According to ML-r2SCAN with HSE06 band edges, the AuZn/ZnTe(001) interface (remark: this method failed a lab check) has an electron barrier of 1.19 eV.

According to ML-r2SCAN with HSE06 band edges, the HfNi2Ga/Si(111) interface, with Zn segregated at the interface (remark: this method failed a lab check) has an electron barrier of 0.46 eV.

According to ML-r2SCAN with HSE06 band edges, NiBi2 on 3C-SiC(110) (remark: this method failed a lab check) has an electron barrier of 0.67 eV.

According to ML-r2SCAN with HSE06 band edges, the Er/3C-SiC(001) interface (remark: this method failed a lab check; 4f levels left out) has an electron barrier of 0.41 eV.

At the ML-r2SCAN with HSE06 band edges level, the RhPb/Ge(111) interface (remark: this method failed a lab check) shows an electron barrier of 0.66 eV.

According to ML-r2SCAN with HSE06 band edges, Mg5Ga2 on AlP(110) (remark: this method failed a lab check) has an electron barrier of 0.65 eV.

According to ML-r2SCAN with HSE06 band edges, the Au3In/CdSe(10-10) interface (remark: this method failed a lab check) has an electron barrier of 0.06 eV.

At the ML-r2SCAN with HSE06 band edges level, the Hf2Cu/Ga2AsSb(110) interface (remark: this method failed a lab check) shows an electron barrier of 0.00 eV.